Estimated by a model fitted to DFT

estimated r2SCAN+rVV10 predicts that the orthorhombic TaB(010)/cubic CoSi2(111) interface has a work of interfacial separation of 4.76 J/m².